Machine-learning estimates for real and hypothetical materials (not calculations):

crystal; space group; method; A^U
In₂Cr₂RaBaS₁₂; C2; ML-r2SCAN meta-GGA; 1.04
W₂Mo₃Fe₁₀Ca₁₅O₄₅; P1̄; ML-r2SCAN+U; 0.092
SnGe₇; P4̄3m; ML-r2SCAN meta-GGA; 0.260
CuLa₈Se₇; Fm3̄m; ML-r2SCAN meta-GGA; 2.06
AuAgMg₂; P4/mmm; ML-r2SCAN meta-GGA; 3.3
GdTeS₃Cl; Pnma; ML-r2SCAN meta-GGA; 1.74
C18H26Cs2N2O4S4; P-1; ML-r2SCAN+rVV10; 2.17
ZnTeSe₂; Pmn2₁; ML-r2SCAN+rVV10; 1.42
Sn₆Ti₆Y; P6/mmm; ML-r2SCAN meta-GGA; 0.066
Ca2La2SnTe3As2; R3m; ML-r2SCAN+rVV10; 0.74
AlNi₆Ta; P1̄; ML-r2SCAN meta-GGA; 1.00
Ni₂Fe₃Y; P6/mmm; ML-r2SCAN meta-GGA; 0.123